{"compound": "orthorhombic ScBaCu2", "space_group": "Pmmn, No. 59", "method": "ML-DFT (r2SCAN)", "shear modulus of elasticity [GPa]": 12.4}
{"compound": "amorphous Si0.45Al0.33Ca0.22OxNy (N/(N+O) = 0.1)", "method": "ML-r²SCAN+rVV10", "remark": "a learned potential made the glass", "formation energy [eV per atom]": -2.96}